Estimated by a model fitted to DFT

At the estimated hybrid DFT (HSE06) level, N on O's site next to Si on Ti's site in anatase TiO2 (I41/amd) shows a binding energy (isolated defects minus complex) for N_O⁵⁺ + Si_Ti⁰ ⇌ (N_O-Si_Ti)⁵⁺ of 1.2 eV.

According to ML-hybrid DFT (HSE06), a scandium–aluminum defect pair (ScSi–AlHf) in HfSiO4 (hafnium silicate) (I41/amd) has a binding energy (isolated defects minus complex) for Al_Hf⁰ + Sc_Si⁰ ⇌ (Al_Hf-Sc_Si)⁰ of 1.34 eV.

At the ML-hybrid DFT (HSE06) level, a chromium–lutetium defect pair (Cr_i–Lu_Hf) in baddeleyite-type hafnia shows a binding energy (isolated defects minus complex) for Lu_Hf¹⁻ + Cr_i²⁻ ⇌ (Lu_Hf-Cr_i)³⁻ of -0.22 eV.

According to ML-estimated hybrid DFT (HSE06), Mg on Al's site next to P on O's site in alpha-Al2O3 (R-3c) has a binding energy (isolated defects minus complex) for n-type limit, EF = Ec of -0.61 eV.